ML-r2SCAN+rVV10 gives a-Si–P–O (19.8 at.% Si, 11.6 at.% P and 68.6 at.% O) (remark: a learned potential made the glass) a modulus of elasticity in tension of 59 GPa.
ML-r2SCAN+rVV10 predicts that amorphous Hf82B13Si5 oxide (remark: a learned potential made the glass) has a modulus of elasticity in tension of 136 GPa.
ML-r2SCAN+rVV10 with HSE06 band edges gives monoclinic Pd5B2(100) on perovskite YScO3(110) (remark: this method failed a lab check) an Ec − EF at the interface of 3.18 eV.
ML-r2SCAN+rVV10 gives amorphous Si55Te16Mg16B13 oxynitride with 20% N (remark: a learned potential made the glass) a gravimetric density of 3.13 g/cm^3.
ML-r²SCAN predicts that a neutral vacancy on the Ni sublattice in U-Co-Ni compound U3Co8Ni5 (P4/mmm) (Ni-rich) has an energy of formation of 1.23 eV.
ML-r2SCAN+U predicts that lithium copper vanadium fluoride (Li2CuVF7) (Pnma) has a me* of 9.2 m₀.
ML-HSE06 + spin-orbit coupling gives the InGaAs (In fraction 0.625)–AlGaAs (Al fraction 0.375) heterointerface grown on GaAs(001) (remark: this method failed a lab check) a CBO (second layer relative to the first layer) of 0.79 eV.
ML-r2SCAN+rVV10 gives ordered AlP0.5As0.5 (P-4m2) an αV/3 at room temperature of 3.7 ×10⁻⁶ K⁻¹.
ML-r²SCAN gives lanthanum chromium oxide (La2CrO6) (C2/c) a low-frequency dielectric constant of 17.5.
an ML model of the study of a defect (r2SCAN, against HSE06's band edges) gives the Cu interstitial in magnesium titanium oxide (Mg3TiO5) (P21) (remark: further charges may be stable) a formation energy of the defect with the Fermi level at mid-gap, under growth conditions that favour it of 2.58 eV.
ML-r2SCAN, quasi-harmonic to first order predicts that ordered Mg0.2Zn0.8Se (P3m1) has a direction-averaged linear expansion coefficient αL(300 K) computed with the r2SCAN functional of 7.1 ×10⁻⁶ K⁻¹.
ML-HSE gives cobaltous carbonate (CoCO3) (Cmcm) a heat of formation of -1.41 eV/atom.